# Surrogate-model predictions for materials that may not exist (not first-principles results)

ML-DFT (r2SCAN) gives Au2Ru7B8 (space group P42/m) a bulk modulus K of 265 GPa.
ML-r²SCAN+rVV10 predicts that Li₂Ca(CO₃)₂ (space group No. 166) has a bulk modulus K of 72 GPa.
ML-r²SCAN+rVV10 predicts that intermetallic Lu₆ZnIn₂Ir₃ (space group No. 123) has a bulk modulus K of 102 GPa.
ML-DFT (r2SCAN) gives La₂MgCrSe₂F₈ (space group No. 129) a bulk modulus K of 85 GPa.
ML-DFT (r2SCAN) gives the barium aluminum germanide BaAl₂Ge (space group No. 12) a bulk modulus K of 49.5 GPa.
ML-DFT (r2SCAN) predicts that CaMg₈AlIn₅Au₂ (space group No. 5) has a bulk modulus K of 53 GPa.
ML-DFT (r2SCAN) predicts that intermetallic HfPd₆Fe₆ (space group No. 51) has a bulk modulus K of 174 GPa.
ML-DFT (r2SCAN) predicts that the calcium cobalt gallium boride CaCo₂Ga₂B (space group No. 123) has a bulk modulus K of 114 GPa.
ML-DFT-PBEsol gives Sc2TiCoC3 (space group P4/mmm) a bulk modulus K of 178 GPa.
ML-DFT (r2SCAN) gives intermetallic HfRh₅Ti₂ (space group No. 8) a bulk modulus K of 216 GPa.
ML-DFT-PBEsol predicts that CoBeB (space group Pna21) has a bulk modulus K of 239 GPa.
ML-DFT (r2SCAN) gives the barium gallium indium nitride BaGa₂In₂N (space group No. 139) a bulk modulus K of 63 GPa.